Compound & Space group & Method & Distance to the next valence band of its spin [eV] \\
\hline
MgMn2Si4O12 & C2 & ML-r2SCAN+U & 0.245 \\